Calculated results with some random noise added

formula & space group & case & method & remark & result \\
\hline
hexagonal La2O3 & P-3m1 & Al on La's site next to a vacancy of La & approximate HSE & the host may rearrange around Al_La–v_La(0); the host may rearrange around Al_La–v_La(-1); Al_La–v_La can rearrange into a lower defect & transition level above valence band (0/-1) 0.95 eV \\
polar orthorhombic hafnium oxide & Pca2$_{1}$ & Al-on-Hf substitution next to a N-on-O substitution (AlHf–NO) & approximate HSE & - & transition level above valence band (+1/-1) 2.24 eV \\